Crystal, Space group, Method, Onset of direct absorption at 10 per μm [eV]
Li2Ge2O5, Pbcn, ML-r2SCAN shifted to the HSE06 gap, 6.31
H4N12P6Sr, Fmm2, ML-r2SCAN shifted to the HSE06 gap, 6.85